Machine-learning estimates, not calculations

A complex of N at an interstitial site and interstitial Be at nearest-neighbour separation in wurtzite GaN was studied in ML-HSE06 (remark: shallow levels aren't counted), where its thermodynamic +3/+2 level above the valence band equals 0.14 eV.
Within ML-predicted HSE06, a complex of Ag at a Ce site and substitutional Si on the Ce sublattice in ceria (CeO2) in Fm-3m (remark: shallow levels aren't counted) is found to have a transition level above valence band (+1/0) of 0.7 eV.
Within ML-estimated HSE06, one Cl atom in place of a host N atom and the P-on-N substitution on neighbouring sites in h-BN in P63/mmc (remark: shallow levels aren't counted) is found to have a 0/-1 thermodynamic level (from VBM) of 5.17 eV.
Within ML-HSE06, Ta on Sn's site next to a vacancy of Sn in litharge-type SnO is found to have a defect-pair binding energy for Ta_Sn(+1) + v_Sn(-2) → Ta_Sn–v_Sn(-1) of 0.69 eV.
Within estimated HSE06, a nearest-neighbor pair of a Nb atom occupying an Al site and a Ca_La substitution in rhombohedral LaAlO3 is found to have an association energy for Ca_La(-1) + Nb_Al(0) → Ca_La–Nb_Al(-1) of 0.14 eV.
The first-neighbour pair formed by a single Ti atom replacing Mg and the O interstitial in MgO in Fm-3m was studied in ML-HSE06 (remark: shallow levels aren't counted), where its E_C − ε(-1/-2) equals 0.48 eV.
The Fe_Ge-V_Ge pair in the -1 charge state in Ge in Fd-3m (diamond-cubic) was studied in estimated HSE06, where its rate-limiting migration barrier equals 0.9 eV.
Within ML-predicted HSE06, the Zn_Ge substitutional defect with the Li interstitial as its nearest neighbour in rutile GeO2 in P42/mnm is found to have a complex binding energy, Zn_Ge(-2) + Li_i(+1) → Zn_Ge–Li_i(-1) of 1.27 eV.
Within surrogate HSE06, Te on the O sublattice and one Sn atom in place of a host In atom on neighbouring sites in bixbyite In2O3 in Ia-3 is found to have an association energy for Sn_In(+1) + Te_O(+6) → Sn_In–Te_O(+7) of -1.84 eV.
Within estimated HSE06, the Ni_i defect next to substitutional Te on the O site in theta-Al2O3 (remark: shallow levels aren't counted) is found to have a +2/+1 thermodynamic level below the CBM of 4.19 eV.
A nearest-neighbor pair of a Ru_Si substitution and Ge in place of one Si atom in 3C-SiC was studied in estimated HSE06 (remark: shallow levels aren't counted), where its position of the +2/+1 level above the VBM equals 0.95 eV.
Diffusing Ag interstitials in the +2 charge state in hexagonal La2O3 was studied in ML-estimated r2SCAN, where its migration energy equals 0.81 eV.
Within ML-r2SCAN, N_int(-1) in ZrO2 (tetragonal) is found to have a migration barrier of 1.14 eV.
Within ML-HSE06, vacancy-mediated Se_Si (V_Si partner) with charge -2 in Si in Fd-3m (diamond-cubic) is found to have a kinetic barrier to long-range diffusion of 1.82 eV.
Within ML-estimated HSE06, substitutional Ti on the Y site next to Ta substituting for Y in bixbyite Y2O3 is found to have a binding energy associated with Ta_Y(+2) + Ti_Y(+1) → Ta_Y–Ti_Y(+3) of -0.08 eV.
The nearest-neighbour configuration of a single I atom replacing Te and substitutional Al on the Cd site in zinc-blende CdTe was studied in estimated HSE06, where its defect-pair binding energy for Al_Cd(+1) + I_Te(+1) → Al_Cd–I_Te(+2) equals -0.35 eV.
A complex of Be at an interstitial site and the Sc-on-Be substitution at nearest-neighbour separation in wurtzite BeO was studied in surrogate HSE06 (remark: shallow levels aren't counted), where its transition level above valence band (+1/-1) equals 7.1 eV.
Within ML-HSE06, a complex of a Sn_Si substitution and a Te_N substitution in β-Si3N4 is found to have a binding energy (positive if they attract) (Sn_Si(0) + Te_N(+2) → Sn_Si–Te_N(+2)) of 0.29 eV.
Within ML-estimated HSE06, one Ti atom in place of a host Ga atom paired with the N_i defect at nearest-neighbour distance in monoclinic Ga2O3 is found to have a stabilization energy of the pair in Ti_Ga(+1) + N_i(-1) → Ti_Ga–N_i(0) of 1.13 eV.
Within ML-estimated HSE06, an extra, interstitial copper atom beside a chlorine atom occupying a phosphorus site in zinc-blende GaP in F-43m is found to have a binding energy (positive if they attract) (Fermi level at mid-gap) of -0.11 eV.
Within ML-predicted HSE06, a Sr atom occupying a Hf site next to an extra, interstitial Cr atom in baddeleyite-type HfO2 (remark: shallow levels aren't counted) is found to have a charge transition level (+1/0) below the conduction band minimum of 3 eV.
Within estimated r2SCAN, the Se interstitial carrying total charge 0 in bulk 2H-WS2 is found to have a rate-limiting migration barrier of 0.85 eV.
Within surrogate HSE06, the C_O-Mg_Si pair in zircon, ZrSiO4 (remark: shallow levels aren't counted) is found to have a transition level for -1/-2 relative to the VBM of 4.15 eV.
The Zr-on-Hf substitution adjacent to Fe at a site normally held by Hf in hafnon, HfSiO4 was studied in ML-estimated HSE06 (remark: shallow levels aren't counted), where its 0/-1 charge-state transition energy above the VBM equals 1.51 eV.
Ag on Ga's site next to a vacancy of In in crystalline InGaZnO4, with Ga and Zn ordered in rows was studied in estimated HSE06, where its pair binding energy (Ag_Ga(-2) + v_In(-3) → Ag_Ga–v_In(-5)) equals -1.72 eV.
A Si_Hf substitution next to Zn substituting for Hf in HfZrO4 in Pc (an ordered alloy) was studied in ML-HSE06, where its binding energy of the pair in charge state -1 equals 0.84 eV.
Within estimated HSE06, As occupying one Si site in the first coordination shell of the Ga_O substitutional defect in alpha-quartz SiO2 in P3221 (remark: shallow levels aren't counted) is found to have a transition level above valence band (-1/-2) of 6.33 eV.
Within ML-HSE06, the Ag_Ga-Ba_Ga complex in zinc-blende GaAs is found to have a binding energy (positive if they attract) (Ag_Ga(-1) + Ba_Ga(-1) → Ag_Ga–Ba_Ga(-2)) of 0.07 eV.
Within ML-predicted HSE06, palladium replacing a carbon atom next to an extra, interstitial carbon atom in diamond (remark: shallow levels aren't counted) is found to have a E(-1/-2) − E_VBM of 4.26 eV.
Within surrogate HSE06, Re on Al's site next to Zn on Al's site in wurtzite AlN is found to have a binding energy (positive if they attract) (Re_Al(+1) + Zn_Al(-1) → Re_Al–Zn_Al(0)) of 0.67 eV.
The As_Ti-Y_Ti complex in tetragonal SrTiO3 in I4/mcm was studied in estimated HSE06, where its binding energy (Fermi level at mid-gap) equals 0.03 eV.
Within surrogate HSE06, an extra, interstitial Be atom beside O replacing a S atom in bulk 2H-MoS2 (remark: shallow levels aren't counted) is found to have a +1/0 level, VBM-referenced of 1.21 eV.